BaSr2Hf2O7 [I4/mmm] was studied in ML-HSE06 hybrid DFT, where its estimated electronic band gap equals 5.23 eV.
Within ML-HSE06 hybrid DFT, CsRb₄ReO₆ [C2/m, No. 12] is found to have an estimated electronic band gap of 3.52 eV.